Estimates for ideal, clean interfaces

crystal  functional  remark  interfacial work of separation [J m⁻²]
Mg(10-10)/SrSe(100) stack  estimated r²SCAN+rVV10  this method failed a lab check: work of separation  0.47
Fe(111)/MgPd(110) stack  estimated r²SCAN+rVV10  -  2.5
FePd(001)/Co2MnGa(110) stack  estimated r²SCAN+rVV10  -  4.28
YZn(110)/AlB2(0001) stack  estimated r²SCAN+rVV10  -  3.24
LiGa(110)/KBiS2(10-14) stack  estimated r²SCAN+rVV10  this method failed a lab check: work of separation  0.88
P2/c LuTaO4(010) on P63mc ZnO(10-10)  estimated r²SCAN+rVV10  -  1.27
Pt2Si(112)/Tm(0001) stack  estimated r²SCAN+rVV10  -  4.42
MgI2(0001)/V2O5(001) stack  estimated r²SCAN+rVV10  -  0.2
Sc3InN(100)/Ca2ZnN2(001) stack  estimated r²SCAN+rVV10  this method failed a lab check: work of separation  1.57
Fm-3m Ir(111) on Pm-3m TiRu(100)  estimated r²SCAN+rVV10  -  5.85
Ni(100)/ScRh3(110) stack  estimated r²SCAN+rVV10  -  3.94
Nb(110)/Dy(10-11) stack  estimated r²SCAN+rVV10  -  2.96
BaS3(101)/CuRhO2(10-14) stack  estimated r²SCAN+rVV10  -  1.04
Co2MnAl(111)/Ag(111) stack  estimated r²SCAN+rVV10  -  2.87
Er(10-10)/FeP2(101) stack  estimated r²SCAN+rVV10  this method failed a lab check: work of separation  3.78
P42/mnm V8N(100) on P4/nmm BiOBr(001)  estimated r²SCAN+rVV10  this method failed a lab check: work of separation  1.44
Ti5Se4(100)/Si2N2O(110) stack  estimated r²SCAN+rVV10  this method failed a lab check: work of separation  0.85
ZrTe(11-20)/Pd3Sn(100) stack  estimated r²SCAN+rVV10  -  2.6
Al6Ge5(10-11)/InGaSb2(100) [zincblende (110)] stack  estimated r²SCAN+rVV10  -  1.12
Ti6Ge5(110)/Be2C(111) stack  estimated r²SCAN+rVV10  this method failed a lab check: work of separation  1.36
Fm-3m Al(110) on P2/c YTaO4(010)  estimated r²SCAN+rVV10  this method failed a lab check: work of separation  0.86
LuS(100)/TaNi2(001) stack  estimated r²SCAN+rVV10  -  2.42
P63/mmc Nb2GaC(10-10) on Pm-3m Na3OCl(110)  estimated r²SCAN+rVV10  this method failed a lab check: work of separation  0.7
Ir2Si(010)/FeCo(110) stack  estimated r²SCAN+rVV10  -  4.44
LaSn3(111)/Fe3Al(111) stack  estimated r²SCAN+rVV10  -  2.48
Pb(100)/Ti3AlN(110) stack  estimated r²SCAN+rVV10  -  2.59
Hf(10-10)/CuBSe2(110) stack  estimated r²SCAN+rVV10  this method failed a lab check: work of separation  2.39
Cs2O(0001)/BaAgSb(0001) stack  estimated r²SCAN+rVV10  -  0.42
Ni(100)/RbDyS2(10-11) stack  estimated r²SCAN+rVV10  this method failed a lab check: work of separation  1.39
P-31m Ta2N(10-10) on I4/mmm MoSi2(001)  estimated r²SCAN+rVV10  -  4.05
NbB2(11-20)/FeCo(110) stack  estimated r²SCAN+rVV10  -  4.34
LuPd(100)/NiB(010) stack  estimated r²SCAN+rVV10  -  3.75